# ML estimates for possibly hypothetical materials

With ML-r2SCAN+rVV10 with HSE06 band edges, we obtain for Pd (001)/rutile-structured TiO2 (101) a Schottky barrier to the conduction band of 0.85 eV. Calculations on Ba3Te2S (P31c, No. 159) with ML-r²SCAN yield an estimated band gap of 2.03 eV. Calculations on a-As23Se67Te10 with ML-r2SCAN+D3 (remark: a learned potential made the glass) yield a form. energy of 0.04 eV/atom. Calculations on AgHgSe (C2/m, No. 12) with ML-r2SCAN+rVV10 yield an electron effective mass of 0.31 m₀.